According to ML-r²SCAN+rVV10 with HSE06 band edges, HoNiSb (110) [F-43m] deposited on ScAuSn (110) [F-43m] (remark: 4f levels left out) has a valence band offset ΔEv (positive if lower in ScAuSn) of -0.41 eV.

According to ML-DFT-r2SCAN, In2Pt3CuCr4 (#115) has a Drude plasma frequency of 2.60 eV.

According to ML-DFT-r2SCAN, the NbSi2/diamond (100) contact has an interfacial energy of 4.42 J/m2.

At the ML-r²SCAN+rVV10 with HSE06 band edges level, InAs (110) [F-43m] deposited on Na2PtO2 (001) [Immm] shows a valence band offset ΔEv (positive if lower in Na2PtO2) of 0.03 eV.

At the ML-DFT-PBEsol level, Be3Mo2N4 (#187) shows an electron-phonon resistivity at 300 K of 27.5 μΩ·cm.

At the ML-DFT-r2SCAN level, largely disordered WY on amorphous HfSiO4 (remark: a learned potential made the glass) shows a rigid work of separation of 3.40 J/m2.

At the ML-DFT-HSE06 level, As replacing B (As_B) in Mg8B5N10I (#74) (remark: further charges may be stable) shows a transition level ε(0/1−) measured from the VBM of 3.52 eV.

At the ML-DFT-r2SCAN level, amorphous Rh63Si23Sc14 oxide (remark: a learned potential made the glass) shows a predicted band gap Eg including band-tail states of 2.75 eV.

At the ML-r²SCAN with HSE06's shift level, amorphous Sb0.57Se0.23Ga0.17Ge0.03 (remark: a learned potential made the glass; this method failed a lab check) shows a predicted Tauc-plot optical bandgap of 0.33 eV.

At the ML-DFT-r2SCAN level, NaTaO2 (P63/mmc) shows an elastic shear modulus of 119 GPa.

According to ML-r²SCAN+rVV10, K3NaTl4Br8 (#166) has a hole effective mass mh* of 1.28 m_0.

At the ML-DFT-HSE06 level, a native F interstitial (F_i) in rubidium hexafluorogermanate (Rb2GeF6) (#43) (remark: further charges may be stable) shows a transition level ε(0/1−) measured from the VBM of 3.07 eV.

At the ML-r²SCAN+rVV10 level, Li6La4Si3C11 (P3m1) shows an elastic shear modulus of 60 GPa.

At the ML-r²SCAN+rVV10 level, Ba3Ag3Se2S4 (C222) shows a ΔEf of -1.25 eV per atom.

According to ML-DFT-r2SCAN, amorphous Zr0.4Hf0.28Ta0.17Ti0.15Ox (remark: a learned potential made the glass) has a static relative permittivity εr of 21.9.

According to ML-DFT-HSE06, Er replacing Ba (Er_Ba) in Ba2Sn (#62) (remark: further charges may be stable; 4f levels left out) has a transition level ε(1+/0) measured from the VBM of 0.31 eV.